Estimates, from a fitted model

Columns: ML-estimated hardness [HV]; ML-estimated Debye temperature Θ_D [kelvin]
SmCo3Si3: 1006, 493
MgSi0.95Pb0.05N2Yb0.02O0.03: 1596, 776
Pd2.84Au0.16Pb: 257, 237
MgSi7: 828, 561
PrGa6 (#221): 363, 295
Zr7Sn2PtWC7: 768, 420
Ta8Fe10Si14C: 1345, 473
LiScC4H12: 202, 419